A fitted model's guesses for materials that may not exist

[ML-r²SCAN] AlZn3La3 in C2/m: estimated band gap Eg = 0.00 eV
[ML-r²SCANh] MoNbNaO6 in Pnma: estimated band gap Eg = 3.99 eV